Surrogate-model predictions

P6422 TaSi2(0001) on R-3 ZnPdF6(0001) was studied in estimated r2SCAN+rVV10 (remark: this method failed a lab check: work of separation), where its W<sub>sep</sub> equals 5 J/m2.